# Estimates from a network trained on simulations for materials that may not exist

cubic silicon (Si) (Fd-3m, No. 227), substitutional Sn / ML-r2SCAN with HSE06 band edges (remark: further charges may be stable) / donor level (+1/0) above E<sub>v</sub>: 0.01 eV